## MgZn2S3 in Cc
ML-r²SCAN+rVV10 results
κL (avg., isotopically pure, 300 K, r2SCAN-BTE): 15 W/mK

## Sc₄Na₅Si₄O₁₆F in I4̄, 300 K
ML-DFT-r2SCAN results
isotope-pure lattice thermal conductivity (LTC): 2.2 W/mK

## CoIn₂O₄ (cobalt indate) in Fd3̄m, 300 K
ML-r²SCAN+U results
isotope-pure lattice thermal conductivity (LTC): 24 W/mK

## NiSO3·6H2O in R3, at 300 K
ML-r²SCAN+U results
isotope-pure lattice thermal conductivity (LTC): 2.2 W/mK

## Co₄AsPS₆ in P1̄, 300 K
ML-DFT-r2SCAN results
isotope-pure lattice thermal conductivity (LTC): 5 W/mK

## ZnO₃ in Aea2, 300 K
ML-DFT-r2SCAN results
isotope-pure lattice thermal conductivity (LTC): 3 W/mK

## Cu₂₁Cd₇BaPoO₃₁ in P1, 300 K
ML-DFT-r2SCAN results
isotope-pure lattice thermal conductivity (LTC): 3.0 W/mK

## Ca5O4S in R-3m, at 300 K
ML-r²SCAN+U results
isotope-pure lattice thermal conductivity (LTC): 11 W/mK

## Ca₃Si₂P₄ in P2₁/c
ML-r²SCAN+rVV10 results
κL (avg., isotopically pure, 300 K, r2SCAN-BTE): 7 W/mK

## Ta₂CdSr₃O₉ in C2, 300 K
ML-DFT-r2SCAN results
isotope-pure lattice thermal conductivity (LTC): 1.7 W/mK

## ReTl₂O₅ in P3, 300 K
ML-DFT-r2SCAN results
isotope-pure lattice thermal conductivity (LTC): 0.5 W/mK

## Ga₂InNaAs₂Se₂ in P4̄2m
ML-r²SCAN+rVV10 results
κL (avg., isotopically pure, 300 K, r2SCAN-BTE): 4 W/mK

## pyrochlore Mn₂Y₂O₇, temperature: 300
ML-DFT-r2SCAN results
κL (avg., isotopically pure, 300 K, r2SCAN-BTE): 6 W/mK

## La2S3 in R-3c, at 300 K
ML-DFT-r2SCAN results
isotope-pure lattice thermal conductivity (LTC): 3 W/mK

## Sr₂Nb₂O₇ (strontium pyroniobate) in Cmc2₁, 300 K
ML-DFT-r2SCAN results
isotope-pure lattice thermal conductivity (LTC): 2.4 W/mK

## AgCa₂LiP₂ in R3m
ML-DFT-r2SCAN results
κL (avg., isotopically pure, 300 K, r2SCAN-BTE): 2.2 W/mK